Estimates, from a fitted model

# ML-estimated rigidity [GPa]; ML-estimated formation energy [eV/atom]; ML-estimated bulk modulus K [GPa]; ML-estimated Young modulus [GPa]
AlBFe 110, -0.33, 169, 269
Re3Ni [No. 187] 170, -0.11, 330, 447
Ni2PdAs 43, -0.35, 168, 119
NdGaS3 33, -1.7, 75, 84
CoCu8 52, 0.05, 144, 146
Rb2Cr2Cu3C6O19 27, -1.6, 47.5, 66
Ti0.99Ga0.01 47, -0.04, 106, 121
HfN0.3868C0.5802 200, -1.5, 267, 460
Al0.8Mn6.32Ta0.44W0.44 90, -0.10, 152, 217
SrH4SO6 15, -1.7, 40.8, 38.8
Co3N 78, 0.03, 207, 207
BaDy2Al2O7 100, -3.7, 162, 233
Ba0.42Pt4Sb8.07Si3.93 37, -0.42, 99, 96
HGa(WO4)2 45, -2.0, 109, 119
PrTaO4 71, -3.5, 156, 178
As2Mg 20, -0.41, 41.1, 52